Estimates, from a fitted model

For each compound: ML-estimated Debye characteristic temperature [K]; ML-estimated melting point [K]; ML-estimated volume per atom V₀ [Å³]; ML-estimated formation enthalpy [eV/atom]; ML-estimated highest phonon frequency [cm⁻¹]
GdSi3B2 | 540, 1700, 14.1, -0.44, 691
Ba7Cd3Fe2As8 | 210, 1400, 29, -0.9, 237
GdP4 | 350, 1400, 20, -0.76, 490
CeTiB4 | 730, 2600, 10.8, -0.9, 856
YGe4Co | 360, 1200, 17.6, -0.48, 284
YbV6Ge6 | 490, 1700, 15.1, -0.43, 362
Pb1.7Bi0.3Pd | 150, 780, 24, -0.27, 147
Ga3CoSbRu | 310, 1100, 16.4, -0.30, 293
Ba0.77Sr0.23Pb3 | 130, 1000, 33, -0.46, 127
GeLuPd2 | 240, 1700, 17.0, -0.9, 202
SIrAl4Si2 | 420, 1500, 17.0, -0.58, 449
LaOs1.98Ru0.02Al9.74 (Cmcm) | 400, 1700, 17.2, -0.45, 425
Te0.98Mg0.02O2 | 240, 980, 14.7, -1.1, 785
Ba0.76CoLaO4Sr0.24 | 380, 1800, 14.0, -2.7, 677
Ca3ZnHfO6 (R-3c) | 460, 2100, 12.7, -3.2, 714
CaO13 | 270, 400, 14.9, -0.37, 1461